Surrogate-model predictions for materials that may not exist (not simulated directly).

Calculations on fcc Cu(111)/orthorhombic Pd3B(110) with ML-r²SCAN+rVV10 (remark: this method failed a lab check) yield a separation work of 3.2 J/m2.